Y<sub>2</sub>V<sub>2</sub>SiSnO<sub>12</sub> (C2)
functional: ML-DFT-HSE06
estimated band gap: 4.08 eV